Estimates for ideal, clean interfaces

Within estimated r2SCAN+rVV10, Ir(100) (Fm-3m) on top of Cu3Sn(021) (Pmmn) is found to have a work of separation of 3.86 J m-2.
Within estimated r2SCAN+rVV10, Ni(100) (Fm-3m) on top of WSi2(110) (I4/mmm) is found to have a work of separation of 4.63 J m-2.
Within estimated r2SCAN+rVV10, Mg2PN3(100) (Cmc21) on top of BaMoO4(101) (I41/a) is found to have a work of separation of 1.15 J m-2.
Hf5Si3(0001) (P63/mcm) on top of CdBr2(0001) (P63mc) [4H polytype] was studied in estimated r2SCAN+rVV10 (remark: this method failed a lab check: work of separation), where its work of separation equals 1.18 J m-2.
Ti3AlN(111) (Pm-3m) on top of Tm2O2S(0001) (P-3m1) was studied in estimated r2SCAN+rVV10 (remark: this method failed a lab check: work of separation), where its work of separation equals 2.63 J m-2.
Within estimated r2SCAN+rVV10, ScAl3(110) (Pm-3m) on top of NbIr3(110) (Pm-3m) is found to have a work of separation of 6.28 J m-2.
Within estimated r2SCAN+rVV10, MgSc2S4(110) (Fd-3m) on top of ZnS(110) (F-43m) is found to have a work of separation of 0.62 J m-2.
Ag2GeS3(100) (Cmc21) on top of MgI2(0001) (P-3m1) was studied in estimated r2SCAN+rVV10, where its work of separation equals 0.22 J m-2.